Properties predicted by machine learning for real and hypothetical materials (not simulated directly):

ML-r2SCAN+rVV10 run on K2HgGeSe4 [I-42m] finished: magnetic moment per atom = 0.000 μB per atom
ML-HSE06 run on Sr5Ca19O24 [Pmm2] finished: magnetic moment per atom = 0.000 μB per atom